Learned estimates of DFT results for known or invented materials:

formula	symmetry	method	total (electronic + ionic) dielectric constant
Ca9ZnSn2Se12	I-4m2	ML-r2SCAN and r2SCAN+rVV10	31
In5Ga15P12Se3S9	P-1, No. 2	ML-r2SCAN	11
sodium tetraamidogallate (NaGa(NH2)4)	P2_1, No. 4	ML-r2SCAN and r2SCAN+rVV10	4.8
Sr6Hf8Fe3MoO28	P-1, No. 2	ML-r2SCAN+U and HSE06	22
In2CrWO8	Cmmm, No. 65	ML-r2SCAN+U and HSE06	37
TiFe3O3F10	I213	ML-r2SCAN+U and HSE06	10
Na4YSb3S8	R-3m, No. 166	ML-r2SCAN	83
Sr3NiHf4O12	Pm	ML-PBE0	28
ZnPoTi2O6	R3, No. 146	ML-r2SCAN+U, with HSE06's ε∞	39
Mg2ZrS4	Cmcm, No. 63	ML-r2SCAN	45
Na8OBr3Cl3	R-3m	ML-r2SCAN	6.3
Gd3AuO6	P-1, No. 2	ML-r2SCANh	16
TlGeBr3	Pnma, No. 62	ML-r2SCAN and r2SCAN+rVV10	34
Sc5RbS8	I-4, No. 82	ML-r2SCAN	23
BaTiV3SbO13	Pmna, No. 53	ML-PBE0	15
LaSbS3	P2_12_12_1, No. 19	ML-r2SCAN	32